ML estimates for possibly hypothetical materials:

With ML-r²SCAN, we obtain for NaSrMo2O6 (P2/m) a room-temperature resistivity of 19.6 μΩ-cm.

With ML-r²SCAN, we obtain for TbPdSb2 (P4/nmm) a room-temperature resistivity of 49 μΩ-cm.

Calculations on Ca16TbY7In16 (C2/c) with ML-r²SCAN yield a room-temperature resistivity of 100 μΩ-cm.

With ML-r²SCAN, we obtain for FeCoP (P4/nmm) a room-temperature resistivity of 43.6 μΩ-cm.

Calculations on ThTi2P2 (I4/mmm) with ML-r²SCAN yield a room-temperature resistivity of 29.2 μΩ-cm.

Calculations on Zr6Nb3Cr2Tc6Au3 (P31m) with ML-r²SCAN yield a room-temperature resistivity of 67 μΩ-cm.

Calculations on LuRh2In (P4/nmm) with ML-r²SCAN yield a room-temperature resistivity of 12.0 μΩ-cm.

Calculations on Y2HfFe2Ru3Rh (P4/nmm) with ML-r²SCAN yield a room-temperature resistivity of 26.0 μΩ-cm.

Calculations on Ti2NbFeGe5 (R-3m) with ML-r²SCAN yield a room-temperature resistivity of 74 μΩ-cm.

Calculations on ZrHg3 (Pm-3m) with ML-r²SCAN yield a room-temperature resistivity of 40.2 μΩ-cm.

Calculations on HfTi2Co2Pt6 (P3) with ML-PBEsol yield a room-temperature resistivity of 52 μΩ-cm.

Calculations on Zn3O2 (R-3m) with ML-r²SCAN yield a room-temperature resistivity of 27.5 μΩ-cm.

Calculations on CsHo2Te3 (P-6m2) with ML-PBEsol with spin–orbit coupling yield a room-temperature resistivity of 54 μΩ-cm.

With ML-r²SCAN, we obtain for HfNb2 (I41/amd) a room-temperature resistivity of 60 μΩ-cm.

Calculations on PSe2 (P-3m1) with ML-r²SCAN yield a room-temperature resistivity of 56 μΩ-cm.

Calculations on HfRhIn (R-3m) with ML-PBEsol with spin–orbit coupling yield a room-temperature resistivity of 59 μΩ-cm.

With ML-PBEsol with spin–orbit coupling, we obtain for SrAuSi (P213) a room-temperature resistivity of 80 μΩ-cm.

With ML-r²SCAN, we obtain for Ca2Co2GeC (Immm) a room-temperature resistivity of 24.2 μΩ-cm.

With ML-PBEsol with spin–orbit coupling, we obtain for AsAlIr2 (Imm2) a room-temperature resistivity of 24.9 μΩ-cm.

With ML-r²SCAN, we obtain for La6CO2N3 (C2/m) a room-temperature resistivity of 40.4 μΩ-cm.

Calculations on ZnFeAl (P3m1) with ML-r²SCAN yield a room-temperature resistivity of 33.9 μΩ-cm.

With ML-PBEsol, we obtain for YTi4N5 (P63/mmc) a room-temperature resistivity of 39.2 μΩ-cm.

Calculations on Ca3Y4Sn4Rh8 (Pm) with ML-r²SCAN yield a room-temperature resistivity of 65 μΩ-cm.

With ML-PBEsol, we obtain for EuCo2Si2 (I4/mmm) a room-temperature resistivity of 15.2 μΩ-cm.